Estimated by a model fitted to DFT

[surrogate r²SCAN+rVV10] P6/mmm Li₃N(112̄0)/P4/nmm SnO(001) interface: work of separation = 0.5 J m-2
[surrogate r²SCAN+rVV10] Pb(001) bonded to B-type pentoxide-structured Ta₂O₅(100) (remark: this method failed a lab check: a work of adhesion's change between two substrates): work of separation = 0.4 J m-2
[surrogate r²SCAN+rVV10] P6₃/mmc Tl(101̄0)/Pnma MoO₃(100) interface (remark: this method failed a lab check: work of separation): work of separation = 0.7 J m-2
[surrogate r²SCAN+rVV10] P6̄2m CaP(101̄0)/Fm3̄m ThO₂(110) interface: work of separation = 1.2 J m-2